Properties predicted by machine learning for materials that may not exist (not simulated directly):

- monoclinic C13H19ClO3 (No. 4): ML-HSE06 hybrid DFT high-frequency dielectric constant ε_∞ 2.50
- monoclinic Bi2CeCs2S6 (No. 12), (1 1 0) surface: ML-r2SCAN+rVV10 valence band maximum below the vacuum level 4.49 eV
- Fm-3m ZrN(100) on a Fm-3m Pb(100) substrate: ML-r2SCAN+rVV10 (remark: this method failed a lab check) interface separation energy 1.23 J m⁻²
- amorphous Hf0.31Zr0.28Al0.22Ti0.19O1.89: ML-r2SCAN+rVV10 (remark: a learned potential made the glass) formation energy -3.53 eV per atom
- amorphous silicon aluminum titanium oxynitride (Si0.57Al0.37Ti0.06O1.146N0.446): an ML model of a learned potential mass per unit volume 2.73 g/cm^3
- R-3c AlF3(01-12) on a P42/nmc HfO2(101) substrate: ML-r2SCAN+rVV10 (remark: this method failed a lab check) interface separation energy 1.16 J m⁻²
- Fm-3m KI(110)/Pnma GdGaO3(100): ML-r2SCAN+rVV10 with HSE06 band edges (remark: 4f levels left out) valence band step from GdGaO3 to KI 1.22 eV
- CaRu on amorphous Al2O3: ML-r2SCAN meta-GGA (remark: a learned potential made the glass; this method failed a lab check) Φ_m,eff 3.30 eV
- Sr(O2)5 (P-3m1): ML-DFT (PBEsol) static dielectric constant κ 11.5
- SrCaLa2 (P2/m): ML-r2SCAN meta-GGA G 10.3 GPa
- monoclinic MnSrSiO5 (No. 15): ML-r2SCAN meta-GGA hole effective mass 2.69 mₑ
- amorphous Ba0.7Er0.3O1.15 on GaN: ML-r2SCAN with hybrid band edges (remark: a learned potential made the glass; this method failed a lab check; 4f levels left out) conduction band step from GaN to Ba0.7Er0.3O1.15 1.04 eV
- PdSn deposited on ZnTe(001): ML-r2SCAN with HSE06 band edges (remark: this method failed a lab check) Schottky barrier to the conduction band 1.24 eV
- RbKV2O6 (C2/c): ML-r2SCAN meta-GGA predicted bandgap energy 3.54 eV
- monoclinic strontium magnesium tungstate (No. 14): ML-r2SCAN meta-GGA (remark: without LO-TO splitting) highest-frequency Γ mode without LO–TO splitting 850 cm-1
- rhombohedral bismuth sulphide (No. 166), H in an interstitial position, in the growth limit that most favours this defect: ML-r2SCAN+rVV10 with HSE06 band edges (remark: further charges may be stable) formation energy (E_F = E_g/2) 0.59 eV
- junction between β-In0.5Al1.5O3 and β-Ga1.5Al0.5O3 on a (010) β-Ga2O3 substrate: an ML model of a dielectric-dependent hybrid+SOC (remark: this method failed a lab check) valence band step from β-Al0.5Ga1.5O3 to β-Al1.5In0.5O3 -0.32 eV
- TlAuS2 (Pmna): ML-r2SCAN meta-GGA bulk modulus K 23.0 GPa
- junction between Ga0.5625In0.4375As and Al0.5Ga0.5As0.375Sb0.625 on a (001) InAs substrate: ML-HSE06+SOC (remark: this method failed a lab check) valence band step from Al0.5Ga0.5As0.375Sb0.625 to In0.4375Ga0.5625As -0.08 eV
- monoclinic Tl12Li3NaTe8 (No. 5): ML-r2SCAN+rVV10 G 9.7 GPa
- crystalline NiW deposited on amorphous HfSiO4, with 7 O/nm² at the interface: ML-r2SCAN meta-GGA (remark: a learned potential made the glass; this method failed a lab check) Φ_m,eff 5.12 eV
- rhombohedral U4BaK2O12 (No. 148): ML-r2SCAN+rVV10 bulk modulus K 114 GPa
- junction between ZnTe0.6875S0.3125 and Zn0.75Cd0.25S0.625Se0.375 on a (001) Zn0.6875Cd0.3125Se substrate: ML-HSE06+SOC (remark: this method failed a lab check) valence band step from Zn0.75Cd0.25S0.625Se0.375 to ZnS0.3125Te0.6875 0.97 eV
- amorphous Te0.49Ge0.3Ga0.21: ML-r2SCAN meta-GGA (remark: a learned potential made the glass) static dielectric constant 20.7